CsMnF3 in I4/mcm by ML-r²SCAN+U → vibrational free energy (200 K) 13.2 meV/atom
tetragonal Cr2 Ho1 Si2 in I4/mmm by ML-r²SCAN → density 6.44 g/cm³
tetragonal Cl2 Cr2 H10 N2 Pt1 in P4/mnc by ML-r²SCAN+rVV10 shifted to the HSE06 gap → refractive index at 589 nm (along c) 2.01
MgZnS2 in P-4m2 by ML-r²SCAN → hole mass (in the ab plane) 1.10 m_e